ML estimates.

[ML-RPBE] Ba3Nd4O9 (R32), (01-12) surface: E_ads(N) from RPBE = 1.84 eV
[ML-r²SCAN with HSE06 band edges] Hf₃Ge₂ contact to 6H-SiC(0001) (remark: this method failed a lab check): n-type SBH = 0.73 eV
[ML-r²SCAN+rVV10 with HSE06 band edges] indium(110) [I4/mmm]/InGaP₂(001) [P-4m2] [zincblende (100)] Schottky contact (remark: this method failed a lab check): n-type SBH = 1.07 eV
[ML-DFT (r2SCAN)] BaGeNiRhSn₃ (R3m, No. 160), neutral point defect Vac_{Ba}, Ba-rich growth conditions: formation enthalpy = 3.17 eV
[ML-r²SCAN+rVV10] HNaPRb (P3m1, No. 156): electron band mass = 0.30 m0
[ML-r²SCAN and r²SCAN+rVV10] MgNNa (P6₃mc, No. 186): clamped-ion dielectric permittivity ε(∞) = 4.78
[ML-DFT (r2SCAN)] (10-12)-oriented Ag₃Hg₂In₆Li₄Y₆ surface (P6₃/mmc, No. 194): workfunction = 3.45 eV
[ML-r²SCAN+rVV10] Br₆Rb₂S (Fm-3m, No. 225): mh* = 1.49 m0
[ML-DFT (r2SCAN)] Ge₅Pt₃ (P6₃/mmc, No. 194): bulk resistivity at room temperature = 37.8 μΩ cm
[ML-DFT (r2SCAN)] AuCuHg (F-43m, No. 216): shear modulus of elasticity = 12.9 GPa
[ML-r²SCAN+D3] amorphous Si₀.₁Sb₀.₁₉Te₀.₅₅S₀.₁₆ (remark: a learned potential made the glass): formation energy per atom (ΔEf) = -0.10 eV per atom
[ML-DD-RSH-CAM] DyBi2O4I (P4/mmm), Mg on Dy's site (remark: further charges may be stable; 4f levels left out): (0/-) defect level above the top of the valence band = 0.19 eV
[ML-DFT (r2SCAN)] NiO₇Rb₄Sn₂ (P-1, No. 2): K0 = 37.2 GPa
[ML-hybrid DFT (HSE06)] amorphous Ga20Ge6Se74 (remark: a learned potential made the glass): predicted band gap excluding tail states = 1.96 eV
[ML-r²SCAN+rVV10] GeMg₂P₄Si (I-4, No. 82), temp. 300 K: phonon thermal conductivity of the isotopically pure crystal = 23.2 W/(m·K)
[ML-r²SCAN+rVV10] ZnAl2SnAs4 (I-42m), (211) surface: surface energy per unit area = 1.00 J m⁻²